- KCeGeSe4 (space group P21): ML-r²SCAN+rVV10 hole mass 16.8 m_e
- ReCAg (space group R-3m): ML-r²SCAN formation energy 0.16 eV/atom
- Nb6MoN2 (space group P-31m), neutral V_N, N-rich limit: ML-r²SCAN formation energy 3.66 eV
- ZrIr5P (space group P4/mmm): ML-r²SCAN plasma frequency 4.96 eV
- MnSO3 (space group Pmma): ML-r²SCAN+U formation energy -1.68 eV/atom
- Si3N4 (space group P31c), Bi_Si: an ML model of the study of a defect (r²SCAN, against HSE06's band edges, with one trapped carrier's self-interaction removed) (remark: further charges may be stable) defect's formation energy in mid-gap, under the growth that favours it 4.88 eV
- Si0.64Al0.27La0.09OxNy glass (N/(N+O) = 0.22): ML-r²SCAN (remark: a learned potential made the glass) formation energy -2.58 eV/atom
- Sc2V4O9 (space group Cm): ML-r²SCAN+U and HSE06 static dielectric constant 15.9